YMnCrNiGe$_3$ [F222] | ML-r²SCAN | transverse acoustic velocity 2.90 km s⁻¹
Zr$_4$NiGa [I422] | ML-r²SCAN | transverse acoustic velocity 1.87 km s⁻¹
FeCoRuPb [F-43m] | ML-r²SCAN | transverse acoustic velocity 2.18 km s⁻¹
CoV$_3$S$_6$ [P6$_3$22] | ML-r²SCAN | transverse acoustic velocity 3.85 km s⁻¹
Na$_2$Ag$_2$Mg [P-6m2] | ML-r²SCAN | transverse acoustic velocity 1.75 km s⁻¹
Na$_{15}$Sb$_3$N$_2$ [P6$_3$/mmc] | ML-r²SCAN | transverse acoustic velocity 2.35 km s⁻¹
Zr$_3$Nb$_4$ [I4/mmm] | ML-r²SCAN | transverse acoustic velocity 2.02 km s⁻¹
CaTiAl5CdSn [R-3m] | ML-r²SCAN | transverse acoustic velocity 3.27 km s⁻¹